crystal; theory; unrelaxed work of separation W_sep [J/m2]
monolayer PtSe2 supported on TiN(100); ML-r2SCAN+rVV10; 1.0
monolayer InSe supported on Rh(110); ML-r2SCAN+rVV10; 2.0
monolayer WSi2N4 supported on ZrN(100); ML-r2SCAN+rVV10; 0.6
monolayer MoSi2N4 supported on PdTe2; ML-r2SCAN+rVV10; 0.3
monolayer PtS2 supported on Cr(100); ML-r2SCAN+rVV10; 5.2
monolayer α-In2Se3 (octahedral In down) supported on Ti2CCl2; ML-r2SCAN+rVV10; 0.2
monolayer BiOBr supported on HfTe2; ML-r2SCAN+rVV10; 0.2
monolayer arsenene supported on Ta(111); ML-r2SCAN+rVV10; 5.8
monolayer PbI2 supported on Ag(110); ML-r2SCAN+rVV10; 0.4
monolayer PtSe2 on PdTe2; ML-r2SCAN+rVV10; 0.3
monolayer PtTe2 supported on PdBi2; ML-r2SCAN+rVV10; 0.5
monolayer PdS2 on NbS2; ML-r2SCAN+rVV10; 0.3
monolayer α-In2Se3 (tetrahedral In down) supported on VS2; ML-r2SCAN+rVV10; 0.2
monolayer HfSe2 supported on VS2; ML-r2SCAN+rVV10; 0.3
monolayer MoSe2 supported on AuIn2(111); ML-r2SCAN+rVV10; 0.4
monolayer WSe2 supported on NiSi2(111); ML-r2SCAN+rVV10; 0.4
monolayer Sb2Te3 supported on Bi(01-12); ML-r2SCAN+rVV10; 0.4
monolayer WSSe (S side down) supported on Cu(110); ML-r2SCAN+rVV10; 1.0
monolayer α-In2Se3 (octahedral In down) on Bi(01-12); ML-r2SCAN+rVV10; 0.4
monolayer HfSe2 on In(001); ML-r2SCAN+rVV10; 0.4
monolayer h-BN supported on Ta2Se; ML-r2SCAN+rVV10; 0.3
monolayer PdS2 supported on Pt(111); ML-r2SCAN+rVV10; 1.5
monolayer BiOBr supported on Cd(10-10); ML-r2SCAN+rVV10; 0.3
monolayer ZrSe3 supported on PtTe; ML-r2SCAN+rVV10; 0.3